Estimates from a network trained on simulations for known or invented materials (not first-principles results)

C12H12Br2CdCl2O2 (P-1) by ML-r2SCAN+rVV10 and r2SCAN → absolute infrared intensity of the most intense band 1191 km/mol